ML-DFT (r2SCAN) gives ZrPtGa in P-62m, No. 189 a phonon-limited resistivity at 300 K of 63 μΩ cm.

ML-DFT (r2SCAN) predicts that DyLiGa in Pnma has a phonon-limited resistivity at 300 K of 71 μΩ cm.

ML-DFT (r2SCAN) predicts that YB<sub>2</sub> in P6/mmm, No. 191 has a phonon-limited resistivity at 300 K of 14.6 μΩ cm.

ML-DFT (r2SCAN) predicts that V<sub>2</sub>Sb in I4/mmm, No. 139 has a phonon-limited resistivity at 300 K of 53 μΩ cm.

ML-DFT-PBEsol gives RuCuBi in F-43m, No. 216 a phonon-limited resistivity at 300 K of 31.6 μΩ cm.

ML-DFT (r2SCAN) gives PaMn<sub>6</sub>Si<sub>3</sub>Ni<sub>4</sub>Sn in F-43m, No. 216 a phonon-limited resistivity at 300 K of 95 μΩ cm.

ML-DFT (r2SCAN) gives RuRh<sub>3</sub>Si<sub>16</sub>Zn<sub>4</sub> in P3m1, No. 156 a phonon-limited resistivity at 300 K of 46 μΩ cm.

ML-DFT-PBEsol predicts that EuTi<sub>8</sub>Mn<sub>6</sub>Cu<sub>7</sub> in I4mm, No. 107 has a phonon-limited resistivity at 300 K of 55 μΩ cm.

ML-DFT (r2SCAN) predicts that Re13Pd3 in Amm2 has a phonon-limited resistivity at 300 K of 37.4 μΩ cm.

ML-PBEsol+SOC gives Au<sub>4</sub>GaBi<sub>5</sub> in C2/m, No. 12 a phonon-limited resistivity at 300 K of 44.1 μΩ cm.

ML-DFT (r2SCAN) predicts that LaRu2Ga2 in I4/mmm has a phonon-limited resistivity at 300 K of 35.0 μΩ cm.

ML-DFT (r2SCAN) gives Dy<sub>2</sub>NiRh in Fm-3m, No. 225 a phonon-limited resistivity at 300 K of 10.4 μΩ cm.